{"compound": "CaNb2N4", "space_group": "P3, #143", "method": "ML-r²SCAN + spin-orbit coupling", "r2SCAN gap with the coupling [eV]": 1.98}
{"compound": "TlV(SeO3)2", "space_group": "C2/c", "method": "ML-r²SCAN + spin-orbit coupling", "r2SCAN gap with the coupling [eV]": 2.13}
{"compound": "K2(OH)F", "space_group": "P21/m", "method": "ML-r²SCAN + spin-orbit coupling", "r2SCAN gap with the coupling [eV]": 4.58}
{"compound": "Cu2Ca3O8", "space_group": "P63mc, #186", "method": "ML-r²SCAN + spin-orbit coupling", "r2SCAN gap with the coupling [eV]": 0.39}
{"compound": "BeSi2Sb2", "space_group": "C2, #5", "method": "ML-r²SCAN + spin-orbit coupling", "r2SCAN gap with the coupling [eV]": 0.43}
{"compound": "Cs6CdS4", "space_group": "P63mc, #186", "method": "ML-r²SCAN + spin-orbit coupling", "r2SCAN gap with the coupling [eV]": 2.30}
{"compound": "C9H9FTe3", "space_group": "P21, #4", "method": "ML-r²SCAN + spin-orbit coupling", "r2SCAN gap with the coupling [eV]": 1.58}
{"compound": "Tl2SnIBrCl2", "space_group": "P3221", "method": "ML-r²SCAN + spin-orbit coupling", "r2SCAN gap with the coupling [eV]": 2.06}
{"compound": "Zn4V6N12Te", "space_group": "I-43m", "method": "ML-r²SCAN + spin-orbit coupling", "r2SCAN gap with the coupling [eV]": 1.18}
{"compound": "Na4Br3I", "space_group": "Pm-3m, #221", "method": "ML-r²SCAN + spin-orbit coupling", "r2SCAN gap with the coupling [eV]": 4.47}
{"compound": "C16H14Ag4Cl5N", "space_group": "Pc, #7", "method": "ML-r²SCAN + spin-orbit coupling", "r2SCAN gap with the coupling [eV]": 2.00}
{"compound": "MnBi3AuSe5", "space_group": "C2/c, #15", "method": "ML-r²SCAN + spin-orbit coupling", "r2SCAN gap with the coupling [eV]": 0.36}
{"compound": "Cs2S", "space_group": "P21/m, #11", "method": "ML-r²SCAN + spin-orbit coupling", "r2SCAN gap with the coupling [eV]": 2.57}
{"compound": "NaHPO3", "space_group": "P21/c, #14", "method": "ML-r²SCAN + spin-orbit coupling", "r2SCAN gap with the coupling [eV]": 6.49}
{"compound": "YZr2VO8", "space_group": "I-4, #82", "method": "ML-r²SCAN + spin-orbit coupling", "r2SCAN gap with the coupling [eV]": 2.68}
{"compound": "N5H3ClO2", "space_group": "P21/c, #14", "method": "ML-r²SCAN + spin-orbit coupling", "r2SCAN gap with the coupling [eV]": 3.23}